compound, symmetry, system, method, remark, result
Cu4Hf5Si4, No. 87, "pair of Cu_Si and Si_Cu antisite defects, charge: 0", ML-r²SCAN, -, energy to exchange two nearby atoms 1.5 eV
ZnMgCaAs2, No. 12, -, ML-HSE06, -, estimated band gap 1.5 eV
Mn2PbS4, No. 97, -, ML-DD-RSH-CAM with spin-orbit coupling, -, estimated band gap 1.4 eV
K2Ag2GeS4, Fddd, -, ML-r²SCAN, -, electronic permittivity 4.6
Pd9Pt2Sb, P4/mmm, "neutral Pt vacancy, Pt-rich", ML-GGA-PBEsol, -, formation energy 1.0 eV
monolayer HfSe2 on Sc(0001), -, -, ML-r2SCAN+rVV10 with HSE06 band edges, this method failed a lab check, electron barrier 0.2 eV
largely disordered Zr3Ca on a HfO2 substrate, -, -, ML-r²SCAN, a learned potential made the glass, unrelaxed work of separation 3.9 J/m²
V2ScO6, No. 12, -, ML-HSEsol, -, estimated band gap 2.5 eV
copper manganese tin selenide (Cu2MnSnSe4), No. 82, antisite tin on the manganese sublattice, ML-HSE06, further charges may be stable, transition level above valence band (+1/0) 0.7 eV
"ZnCdTe (Zn content 6.25%)/InSb heterojunction, coherently strained to (110)-oriented CdTe", -, -, ML-HSE06+SOC, this method failed a lab check, hole barrier from the first layer into the second -0.7 eV
Ir(111) on Sr2TiO4(001) (K2NiF4 structure), -, -, ML-r2SCAN+rVV10, this method failed a lab check, work of separation 1.0 J/m²
Ba3InS4I, I4/mcm, (112) surface, ML-r²SCAN, -, ionization potential 5.3 eV